Estimated by a model fitted to DFT

Within estimated HSE06, the N_i defect adjacent to the C-on-Al substitution in wurtzite AlN (remark: shallow levels aren't counted) is found to have a transition level above valence band (+1/0) of 1.73 eV.
Substitutional arsenic on the silicon sublattice paired with a lithium atom at an interstitial site in diamond cubic Si (space group Fd-3m) was studied in ML-estimated HSE06, where its pair binding energy (As_Si(+1) + Li_i(+1) → As_Si–Li_i(+2)) equals -0.47 eV.